ML-r²SCAN+rVV10 with HSE06 band edges gives tetragonal AlInP2(100) [zincblende (110)] grown on hexagonal InN(10-10) a valence offset (film less substrate) of 0.52 eV.
ML-HSE06 + SOC gives the junction between AlGaAs (Al fraction 0.375) and GaAsP (P fraction 0.5625) on a (001) GaAs substrate (remark: this method failed a lab check) an electron barrier from the first layer into the second of -0.05 eV.